ML estimates for possibly hypothetical materials:

compound	space group	system	method	remark	result
BiIr2O7	Pca21, #29	-	ML-r²SCAN+rVV10	-	formation energy -0.92 eV per atom
cadmium rhodium oxide CdRh$_{2}$O$_{4}$	Fd-3m, cubic	-	ML-r2SCAN meta-GGA	-	mean lattice thermal conductivity with one isotope of each element at 300 K by the Boltzmann equation in r2SCAN 26.7 W/(m K)
Hf$_{4}$SiC$_{3}$N$_{2}$	R-3m, rhombohedral	-	ML-r2SCAN meta-GGA	-	formation energy -1.16 eV per atom
tin in cobalt at 600 K	-	-	ML-r2SCAN meta-GGA	-	free energy of segregation to grain boundaries -0.65 eV
FeSi (110) [P2$_{1}$3] contacted by TaC (100) [Fm-3m]	-	-	ML-r²SCAN+rVV10 with HSE06 band edges	this method failed a lab check	electron barrier 0.80 eV
PtOs on an a-Al$_{2}$O$_{3}$ substrate	-	-	ML-r2SCAN meta-GGA	a learned potential made the glass; this method failed a lab check	effective work function 5.05 eV
hafnium scandium silicide HfScSi$_{4}$	P-62m, hexagonal	-	ML-r2SCAN meta-GGA	-	mean linear thermal expansion at 300 K 9.9 ppm/K
TaNiCP	P2$_{1}$/m, monoclinic	-	ML-r2SCAN meta-GGA	-	plasma frequency 3.55 eV
Ca-Ag-Zn compound Ca$_{3}$Ag$_{2}$Zn	P4/mmm, tetragonal	(103) surface plane	ML-r2SCAN meta-GGA	-	surface energy 0.69 J/m²
Pt-Pd-In compound Pt$_{3}$Pd$_{6}$In$_{5}$	Pmm2, orthorhombic	-	ML-r2SCAN meta-GGA	-	formation energy -0.54 eV per atom
RbTlPdBr4	Pmmm	-	ML-r²SCAN+rVV10	-	hole mass 2.16 m_e
HfO$_{2}$ (010) [Pbca] covered by TiTc (110) [Pm-3m]	-	-	ML-r²SCAN+rVV10	this method failed a lab check	work of separation 2.78 J/m²
GaIn$_{2}$BAs$_{4}$	I-4, tetragonal	(100) surface plane	ML-r2SCAN meta-GGA	-	surface energy 0.75 J/m²
C$_{6}$H$_{10}$O$_{6}$	C2, monoclinic	(10-1) surface plane	ML-r²SCAN+rVV10	-	surface energy 0.25 J/m²
strontium arsenide Sr$_{2}$As$_{3}$	Immm, orthorhombic	(001) surface plane	ML-r²SCAN+rVV10	-	surface energy 0.63 J/m²
magnesium ruthenium phosphide Mg$_{2}$Ru$_{2}$P	P4/mbm, tetragonal	-	ML-r2SCAN meta-GGA	-	plasma frequency 3.63 eV